Learned estimates of DFT results (not calculations).

Calculations on a-Al₂O₃ covered by Ti₃Y, with 4.5 O/nm² at the interface with ML-r²SCAN (remark: a learned potential made the glass; this method failed a lab check) yield an effective work function of 3.35 eV. Calculations on a-HfSiO₄ covered by PtSn with ML-r²SCAN (remark: a learned potential made the glass; this method failed a lab check) yield an effective work function of 4.62 eV. Calculations on a-ZrO₂ covered by Fe₃Ca, with 7 O/nm² at the interface with ML-r²SCAN (remark: a learned potential made the glass; this method failed a lab check) yield an effective work function of 3.66 eV. Calculations on a-ZrO₂ covered by crystalline TaPtC₂ with ML-r²SCAN (remark: a learned potential made the glass; this method failed a lab check) yield an effective work function of 4.25 eV. Calculations on a-HfO₂ covered by Ag₃Ca with ML-r²SCAN (remark: a learned potential made the glass; this method failed a lab check) yield an effective work function of 3.40 eV. With ML-r²SCAN, we obtain for a-HfO₂ covered by NiW, with 7 O/nm² at the interface (remark: a learned potential made the glass; this method failed a lab check) an effective work function of 4.77 eV. With ML-r²SCAN, we obtain for a-ZrO₂ covered by crystalline Zr₃W, with 2 O/nm² at the interface (remark: a learned potential made the glass; this method failed a lab check) an effective work function of 3.60 eV. Calculations on a-SiO₂ covered by Bi₃Ni with ML-r²SCAN (remark: a learned potential made the glass; this method failed a lab check) yield an effective work function of 4.08 eV. Calculations on a-HfO₂ covered by largely disordered Ta₃Mo with ML-r²SCAN (remark: a learned potential made the glass; this method failed a lab check) yield an effective work function of 3.78 eV. With ML-r²SCAN, we obtain for largely disordered Al3Nb on amorphous Al2O3 (remark: a learned potential made the glass; this method failed a lab check) an effective work function of 3.71 eV. With ML-r²SCAN, we obtain for HfSi on amorphous ZrO2 (remark: a learned potential made the glass; this method failed a lab check) an effective work function of 3.77 eV. With ML-r²SCAN, we obtain for a-HfSiO₄ covered by largely disordered V₃W (remark: a learned potential made the glass; this method failed a lab check) an effective work function of 4.12 eV. With ML-r²SCAN, we obtain for Ir3Mn on amorphous HfO2 (remark: a learned potential made the glass; this method failed a lab check) an effective work function of 4.64 eV. With ML-r²SCAN, we obtain for AlCd on amorphous HfO2 with 4.5 O/nm² between them (remark: a learned potential made the glass; this method failed a lab check) an effective work function of 3.71 eV. Calculations on a-ZrO₂ covered by crystalline Pt₃W, with 2 O/nm² at the interface with ML-r²SCAN (remark: a learned potential made the glass; this method failed a lab check) yield an effective work function of 4.85 eV. Calculations on a-HfSiO₄ covered by Al₃Zr, with 7 O/nm² at the interface with ML-r²SCAN (remark: a learned potential made the glass; this method failed a lab check) yield an effective work function of 3.79 eV.